Estimates for ideal, clean interfaces

Compound; Method; Remark; Result
film of monoclinic HfS3(001) on monoclinic BaBiO3(010); estimated r2SCAN+rVV10; -; work of interfacial separation 0.55 J m-2
film of orthorhombic SrRuO3(010) on trigonal TiTe2(0001); estimated r2SCAN+rVV10; -; work of interfacial separation 0.77 J m-2
film of phase III KNO3(11-20) on orthorhombic SrBi2Ta2O9(100); estimated r2SCAN+rVV10; -; work of interfacial separation 0.6 J m-2
P21/c MoO2(010) on P63/mmc AuSn(0001); estimated r2SCAN+rVV10; -; work of interfacial separation 0.75 J m-2
Pm-3m MgAu(110) on Pm-3m HfRu(110); estimated r2SCAN+rVV10; -; work of interfacial separation 3.45 J m-2
P63/mmc Mg(0001) on Pna21 CdP2(100); estimated r2SCAN+rVV10; this method failed a lab check: work of separation; work of interfacial separation 0.9 J m-2
film of hexagonal ZnO(0001)A on layered antiperovskite Na4OI2(001); estimated r2SCAN+rVV10; -; work of interfacial separation 0.56 J m-2
Hf(0001)/VC(001); estimated r2SCAN+rVV10; this method has passed no lab check, and failed one on pairs that react; work of separation (WoS) 4.25 J m-2
R-3m TlSbTe2(0001) on R-3m Sb2Te3(0001); estimated r2SCAN+rVV10; -; work of interfacial separation 0.31 J m-2
film of orthorhombic CrB(010) on hexagonal BeO(10-10); estimated r2SCAN+rVV10; this method failed a lab check: work of separation; work of interfacial separation 1.31 J m-2
film of B27-TiB(001) on tetragonal FePt(001); estimated r2SCAN+rVV10; -; work of interfacial separation 5.12 J m-2
film of kagome CoSn(10-10) on orthorhombic Pt2Ge3(001); estimated r2SCAN+rVV10; -; work of interfacial separation 2.36 J m-2
film of hexagonal WC(11-20) on tetragonal Mo5Ge3(101); estimated r2SCAN+rVV10; -; work of interfacial separation 5.17 J m-2
F-43m BeSe(111)A on P63/mmc K3Bi(10-10); estimated r2SCAN+rVV10; -; work of interfacial separation 0.6 J m-2
film of ferroelectric orthorhombic ZrO2(110) on orthorhombic LiB3O5(100); estimated r2SCAN+rVV10; -; work of interfacial separation 1.89 J m-2
film of cubic FeRh(100) on tetragonal CuAu(101); estimated r2SCAN+rVV10; -; work of interfacial separation 3.41 J m-2